Neural-network predictions for possibly hypothetical materials (not calculations).

At the ML model of a learned potential level, amorphous Si53Ta29Al18 oxynitride with 38% N shows a mass per unit volume of 4.5 g/cm^3.
At the ML-DFT (r2SCAN) level, amorphous Sb51Ta49 oxynitride with 37% N (remark: a learned potential made the glass) shows an estimated gap with tail states of 2.2 eV.
At the ML-r²SCAN with HSE06 band edges level, the point defect H_i in BeO (beryllium oxide) (P6_3mc, No. 186) (growth conditions giving the lowest defect formation energy) (remark: further charges may be stable) shows a formation energy with the Fermi level at midgap of 3.8 eV.
According to ML-r²SCAN+rVV10, amorphous Zr52Sr28Mg20 oxide (remark: a learned potential made the glass) has a density (d) of 4.7 g/cm^3.
According to ML-r²SCAN+rVV10, KUSe2Cl (P2_1/m, No. 11) has a conduction-band effective mass of 10 m_e.
At the ML-DFT (r2SCAN) level, Al in the Au matrix (T = 550 K) shows a ΔG_seg at grain boundaries of -0.3 eV.
According to ML-hybrid DFT (HSE06), the point defect Co_Ga in BaGa2Ge2O8 (P2_1/c, No. 14) (remark: further charges may be stable) has an ε(+/0) − Ev of 1.1 eV.
According to ML-r²SCAN+rVV10, AlSnP2 (P-1, No. 2) has a bulk modulus B of 54 GPa.
According to ML-hybrid DFT (HSE06), Ce4Mg4Ga7SbO24 (P2_1, No. 4) has an estimated band gap Eg of 2.5 eV.
At the ML-DFT (r2SCAN) level, a (001) slab of SrGaCu (P4/nmm, No. 129) shows a work function of 2.3 eV.
At the ML-DFT (r2SCAN) level, La in the Ti matrix (T = 550 K) shows a ΔG_seg at grain boundaries of -0.4 eV.
At the ML-r²SCAN+rVV10 level, R-3 CaPdF6(11-20) on Pm-3m BaSnO3(100) (remark: this method failed a lab check) shows a work per unit area to separate the interface into two free surfaces of 0.9 J/m2.
At the ML-DFT (r2SCAN) level, Nb7N5 (Cmmm) shows an estimated band gap Eg of 0.0 eV.
At the ML-HSE06 on a learned potential's paths level, oxygen diffusion via vacancies in Ca2CoSbO6 (C2/m, No. 12) (ion charge: -2, path: the easiest) shows a migration barrier of 0.9 eV.
According to ML-DFT (r2SCAN), CsLi7Zn4Se4S4 (P3m1, No. 156) has a high-frequency dielectric constant of 4.7.
At the ML-r²SCAN+rVV10 level, the (110) surface of Tl2PdCl6 (Fm-3m) (from the bulk band edges) shows a valence band maximum below the vacuum level of 7.4 eV.
According to ML-DFT (r2SCAN), the AlGaAs2(001)–Tm interface has an interfacial energy per unit area (γ_int) of -2.9 J/m2.
According to ML-HSE06+SOC, the In0.8125Al0.1875As0.4375P0.5625/GaAs1−xSbx (x = 0.5) interface grown on InP(001) (remark: this method failed a lab check) has a conduction band discontinuity ΔEc (positive if higher in GaAs0.5Sb0.5) of 0.1 eV.
According to ML-hybrid DFT (HSE06), CuHgSCl (Pbam, No. 55) has an estimated band gap Eg of 1.9 eV.
According to ML-r²SCAN+rVV10, MgIn2F4 (P21/m) has a conduction-band effective mass of 0.5 m_e.
According to ML-r²SCAN+rVV10 with HSE06 band edges, a Pnma PtSi(011) contact on P-43m Cu3NbS4(100), coincidence cell 2 (remark: this method failed a lab check) has an n-type barrier height of 0.9 eV.
According to ML-DFT (r2SCAN), Cs and Sb on each other's sites in CsPuSbO6 (Imma) (charge: 0) has a close anti-site pair energy of 5.5 eV.
At the ML-DFT (r2SCAN) level, Sr4Th2UTeH16O21 (P2_1/c, No. 14) shows a high-frequency dielectric constant of 3.1.
According to ML-r²SCAN+rVV10, the P6/mmm TiB2(0001)/C2/m CoGe(110) interface (remark: this method failed a lab check) has a work per unit area to separate the interface into two free surfaces of 4.8 J/m2.
At the ML-DFT (r2SCAN) level, a (114) slab of BeGa2SiN4 (I-4, No. 82) shows a valence band maximum below the vacuum level of 5.6 eV.
At the ML-DFT (r2SCAN) level, a (213) slab of Pt7SnSb2 (I4/mmm, No. 139) shows a work function of 4.9 eV.
At the ML-DFT (r2SCAN) level, Rb2CsSbO3 (P2_13, No. 198) shows a G-modulus of 9 GPa.
According to ML-r²SCAN with HSE06 band edges, the InAs(001)–AuCu3 interface (remark: this method failed a lab check) has an n-type barrier height of -0.3 eV.
According to an ML model of the study of a defect (r²SCAN+rVV10, against HSE06's band edges, with one trapped carrier's self-interaction removed), the point defect Cl_S in GeS2 (germanium disulfide) (I-4, No. 82) (remark: further charges may be stable) has a mid-gap defect formation energy in the most favourable chemical-potential limit of 1.0 eV.
At the ML-r²SCAN+rVV10 level, a Ni(111)/B-ended TiB2(0001) stack (remark: this method failed a lab check) shows a reversible work per unit area to separate the interface into two free surfaces of 5.1 J/m2.
At the ML-r²SCAN and r²SCAN+rVV10 level, Cs2TiHg3S2Br8 (P2_1/c, No. 14) shows a high-frequency dielectric constant of 4.3.
According to ML-hybrid DFT (HSE06), amorphous As46Te17Se37 (at.%) (remark: a learned potential made the glass) has an estimated gap without tail states of 1.8 eV.